ML estimates for possibly hypothetical materials

SmTe3 (Cmcm) / ML-HSE06 hybrid DFT (remark: 4f levels left out) / estimated bandgap 0.00 eV
V2Cr3Mo15N20 (Cmc21) / ML-r2SCAN meta-GGA / heat of formation -0.66 eV atom⁻¹